Q: What does ML-r2SCAN+U give for triclinic Ni3O5Sn (space group P-1, No. 2)?
A: The highest Γ-point LO phonon wavenumber is 642 cm^-1.

Task: estimate the ML-DFT (r2SCAN) result for triclinic Br2F8Ni (space group P-1, No. 2).
Answer: highest Γ-point LO phonon wavenumber 641 cm^-1

Q: What does ML-DFT (r2SCAN) give for monoclinic hafnium nitride chloride (space group P21/c, No. 14)?
A: The highest Γ-point LO phonon wavenumber is 785 cm^-1.

Q: What does ML-DFT (r2SCAN) give for orthorhombic nickel diselenite (space group Pbcn, No. 60)?
A: The highest Γ-point LO phonon wavenumber is 888 cm^-1.

Q: What does ML-r2SCAN+rVV10 give for Mg3Bi2Se6 (space group R3)?
A: The highest Γ-point LO phonon wavenumber is 301 cm^-1.

Q: What does ML-DFT (r2SCAN) give for rhombohedral CaNa2O2 (space group R3, No. 146)?
A: The highest Γ-point LO phonon wavenumber is 532 cm^-1.

Task: estimate the ML-DFT (r2SCAN) result for monoclinic Ba2F4MoO2 (space group P21/c, No. 14).
Answer: highest Γ-point LO phonon wavenumber 783 cm^-1

Q: What does ML-r2SCAN+U give for rhombohedral B2MnO6Sr (space group R-3, No. 148)?
A: The highest Γ-point LO phonon wavenumber is 1352 cm^-1.